Calculated results with some random noise added

- monoclinic ZrO₂, nearest-neighbor V_{O}–Ta_{Zr} pair: approximate hybrid DFT (HSE06) pairing energy (Ta_{Zr} (q = 0) + V_{O} (q = -1) + 2 e⁻ -> (Ta_{Zr}–V_{O}) (q = -3), isolated defects minus complex) 0.25 eV
- monoclinic HfO₂, nearest-neighbor V_{O}–Mg_{Hf} pair: approximate hybrid DFT (HSE06) pairing energy (neutral pair from neutral constituents, isolated defects minus complex) 6.97 eV